In place of calculations or measurements, all entries below give a machine-learned model's estimate of what the named method would yield. Some random noise has been added.

The ML-estimated HSE06 hybrid DFT pairing energy for neutral pair from neutral constituents (energy released on pairing) for a Cr–B defect pair (Cr(i)–B(Si)) in zinc blende Si0.5Ge0.5 (No. 216, modeled as an ordered alloy) is 1.61 eV.
The ML-estimated HSE06 hybrid DFT number for the association energy (positive = bound) for neutral defects of the F_{i}–Ru_{Si} complex in zinc-blende SiGe (F-43m, cubic, an ordered alloy) is 1.0 eV.
For the Ti-H pair (Ti<sub>Ge</sub>–H<sub>Ge</sub>) in α-Ge, the E<sub>b</sub> for neutral pair from neutral constituents (energy released on pairing) at the ML-estimated HSE06 hybrid DFT level of theory is 2.0 eV.
Next is C on Si's site next to interstitial Al in zinc-blende SiGe (F-43m, an ordered alloy), where ML-estimated HSE06 hybrid DFT puts the binding energy Eb for neutral defects (isolated defects minus complex) at 1.1 eV.
ML-estimated HSE06 hybrid DFT E_b for neutral pair from neutral constituents (isolated defects minus complex) for the Zr-Co pair (Zrᵢ–Coᵢ) in zinc-blende Si₀.₅Ge₀.₅ (modeled as an ordered alloy): 1.34 eV.
For the complex formed by As on a lattice site and Pt at an interstitial site in Ge, the binding energy (neutral pair from neutral constituents, positive = bound) expected from ML-estimated HSE06 hybrid DFT is 0.7 eV.
Using ML-estimated HSE06 hybrid DFT, we find that the binding energy (positive if they attract) (between neutral defects) for a carbon–manganese defect pair (C_Si–Mn_i) in zinc blende SiGe (F-43m, cubic, chemically ordered alloy) is 0.7 eV.
The neutral-interstitial binding energy that ML-estimated HSE06 hybrid DFT assigns to an extra titanium atom between lattice sites bound to the MgV complex in diamond cubic Si is 2.6 eV.
For cobalt at an interstitial site held at the Bi4V cluster in diamond-cubic Ge (remark: all defects neutral), ML-estimated HSE06 hybrid DFT gives the interstitial-to-cluster binding energy as 0.7 eV.
Property: binding energy (positive if they attract) (between neutral defects); system: Ag on Si's site next to C on Si's site in diamond cubic Si (Fd-3m); ML-estimated HSE06 hybrid DFT value: 0.8 eV.
The entry for a cluster of two Be and two Bi substituted next to a vacancy in Si (remark: all defects neutral) records the ML-estimated HSE06 hybrid DFT total vacancy-dopant binding energy as about 7.35 eV.
Going by ML-estimated HSE06 hybrid DFT, the binding energy of the complex (neutral defects, > 0 is attractive) for the Mo_i–Cl_Si pair in silicon-I should be 1.74 eV.
The complex binding energy (isolated defects minus complex) for neutral pair from neutral constituents obtained with ML-estimated HSE06 hybrid DFT for the Fe<sub>Ge</sub>–Sn<sub>Ge</sub> center in diamond-cubic germanium is 0.40 eV.
With exchange and correlation described by ML-estimated HSE06 hybrid DFT, the full dissociation energy (cost of separating the cluster into a vacancy and individual dopants, all neutral) for a complex of one vacancy and two P and one Ga on adjoining lattice sites in Si is about 4.77 eV.
